Please note that all values here are machine-learned estimates of the indicated method's results, not actual calculations or measurements. Some random noise has been added.

With exchange and correlation described by ML-HSE06, the complex binding energy (neutral defects, positive if bound) for the Zr_Ga–Agᵢ complex in CuAu-I ordered GaInAs₂ (ordered alloy phase) is about 1.06 eV.
Applied to Re on In's site next to Y on In's site in zinc-blende InP (F-43m), ML-HSE06 gives the Eb for neutral defects (energy cost of separating the pair) as 0.4 eV.
Here the binding energy (positive if they attract) (between neutral defects) for interstitial Mn next to interstitial Zr in zinc-blende InP (F-43m) is given by ML-HSE06 as 1.89 eV.
Density functional theory with ML-HSE06 puts the complex binding energy for neutral defects (isolated defects minus complex) for a vacancy of O next to Pt on Sn's site in alpha-SnO (P4/nmm) at 1.8 eV.
The ML-HSE06 functional places the binding energy (positive if they attract) (between neutral defects) for Se substituting for O complexed with Bi substituting for Ce in ceria (cerium dioxide) (Fm-3m, #225) at -0.05 eV.
If you need the pair binding strength (energy by which the neutral pair lies below its separate neutral constituents) for ML WSe2 with substitutional chromium on the W site sitting right next to the hydrogen-on-Se substitution, ML-HSE06 gives about 1.1 eV.
When the Co_i-Li_Mo associate in molybdenite (MoS2) (P63/mmc) is treated with ML-HSE06, the binding energy (positive if they attract) (between neutral defects) is 2.9 eV.
The binding energy (positive = bound) for neutral pair from neutral constituents for a C<sub>i</sub>-P<sub>Ti</sub> pair in anatase (titanium dioxide), according to ML-HSE06, is about 3.39 eV.
Entry for Sn on Ti's site next to interstitial N in anatase TiO2 (I41/amd): ML-HSE06 complex binding energy for neutral defects (> 0 is attractive) = 0.2 eV.
The ML-HSE06 data give the pairing energy (neutral defects, positive = bound) for Cl on S's site next to interstitial F in 2H-MoS2 (P63/mmc) as about 1.4 eV.
For a system consisting of a Na_i-Bi_P pair in GaP, the ML-HSE06 pairing energy (energy released on pairing) for neutral defects is about 0.0 eV.
Question: For a vacancy of S next to interstitial H in 2H-WS2 (P63/mmc), what is the binding energy of the complex (neutral defects, energy cost of separating the pair) in ML-HSE06? Answer: 2.5 eV.
For a vacancy of O next to Co on Si's site in HfSiO4 (I41/amd), the Eb for neutral pair from neutral constituents (energy cost of separating the pair) expected from ML-HSE06 is about 5.00 eV.
ML-HSE06 predicts the association energy (positive = bound) for neutral defects for Si on Al's site next to interstitial Au in α-Al2O3 (R-3c) to be 4.71 eV.
We report the ML-HSE06 binding energy of the complex (positive means attraction) for neutral defects for a complex of an As atom occupying a S lattice site and a Si atom occupying a S lattice site (As_S–Si_S) in cubic zinc(II) sulfide as about 1.55 eV.
